1. ZnO-B2O3 glass (molar ratio 73.4:26.6): ML-r2SCAN meta-GGA (remark: a learned potential made the glass) static dielectric constant 9
2. ZnO-SnO2-Ga2O3 glass (molar ratio 79.8:16.6:3.6): ML-r2SCAN meta-GGA (remark: a learned potential made the glass) static dielectric constant 13